A fitted model's guesses for known or invented materials (not first-principles results).

[ML-HSE06] barium calcium silicide (Ba3Ca2Si4) [#12]: estimated band gap = 0.0 eV
[ML-r²SCAN+rVV10] a-Al2O3-ZrO2-Ta2O5 (43.7 mol% Al2O3 and 4.4 mol% Ta2O5, balance ZrO2) (remark: a learned potential made the glass): formation energy = -3.4 eV atom⁻¹
[ML-r²SCAN] LaBiScO2 [Cmcm], (151) surface: specific surface energy = 0.8 J/m2
[ML-RPBE] FeCo6Sn intermetallic [#187], (10-10) facet: adsorption energy of atomic carbon at the GGA-RPBE level = 1.8 eV
[ML-r²SCAN+rVV10] Cu(111)/α-silicon nitride-type Si3N4(0001) interface (remark: this method failed a lab check): interfacial cleavage energy = 1.8 J/m2
[ML-r²SCAN+rVV10 with HSE06 band edges] tetragonal AgIn5Se8(001)/cubic ZnTe(110) junction: valence band discontinuity ΔE_v (positive if higher in AgIn5Se8) = -0.4 eV
[ML-r²SCAN+rVV10] amorphous Si40Al30W19P11 oxide (remark: a learned potential made the glass): volumetric mass density = 3.2 g/cm³
[ML-r²SCAN] Sr2Ca4Np3Bi3O18 [#148]: static relative permittivity = 24
[ML-r²SCAN] Sc4SbSe2 [#63]: G = 36 GPa
[ML-r²SCAN+rVV10] a-PbO-Bi2O3-Nb2O5-GeO2 (17.4 mol% Bi2O3, 11.2 mol% GeO2 and 6.8 mol% Nb2O5, balance PbO) (remark: a learned potential made the glass): volumetric mass density = 7.7 g/cm³
[ML-r²SCAN+D3] amorphous As28Si10Se62 (remark: a learned potential made the glass): estimated electronic band gap ignoring tail states = 1.9 eV
[ML-r²SCAN] NbRu5Ga4 intermetallic [#123], (113) facet: vacuum work function = 4.5 eV
[ML-r²SCAN] Cu2Ca3(AsS4)3 [#15]: estimated band gap = 0.0 eV
[ML-HSE06] rubidium lanthanum iron oxide (Rb3LaFe2O6) [#12]: estimated band gap = 3.9 eV
[ML-r²SCAN+rVV10] amorphous Si72Ga28 oxide (remark: a learned potential made the glass): volumetric mass density = 2.8 g/cm³
[ML-HSE06 with spin-orbit coupling where it matters, averaged at 300 K, over all directions] ordered Mg0.2Zn0.8S [#119]: HSE06 mean hole effective mass m_h* = 1.0 m0
[an ML model of the study of adsorption in HSE06+D4 (starting from r²SCAN+rVV10's structures)] RbRhUS3 [Cmcm], (021) surface: energy of adsorption of sulfur from D4-corrected HSE06 = -0.8 eV
[ML-r²SCAN+rVV10 with HSE06 band edges] orthorhombic LaYO3(001) covered by tetragonal NbAs(001) (remark: this method failed a lab check): Schottky barrier Φ_n = 2.2 eV
[ML-HSE06+SOC] In0.625Al0.1875Ga0.1875As/SiGe (Ge content 31.25%) grown on Ge(110) (remark: this method failed a lab check): valence band discontinuity ΔE_v (positive if higher in In0.625Al0.1875Ga0.1875As) = 0.1 eV
[ML-r²SCAN+rVV10] Fe(110)/1L antimonene: work per unit area to rigidly separate the interface = 1.6 J/m2
[ML-PBEsol] NbIrPt intermetallic [#43]: G = 120 GPa
[ML-r²SCAN] Cu3SnP7 [P21/m]: r2SCAN electronic dielectric constant = 15
[ML-HSE06+SOC] InGaAs (In content 31.25%)/InAlP (In content 56.25%) grown on GaAs(001) (remark: this method failed a lab check): conduction band discontinuity ΔE_c (positive if higher in In0.5625Al0.4375P) = 0.5 eV
[ML-r²SCAN+rVV10] bilayer of TiClBr (remark: this method failed a lab check): reversible work of separation per unit interface area = 0.20 J/m2